{"formula": "Ca₂Yb₃Sn₄S", "sg": "P4̄m2", "xc": "ML-r²SCAN", "minimum Drude plasma frequency over polarization directions [eV]": 0.83}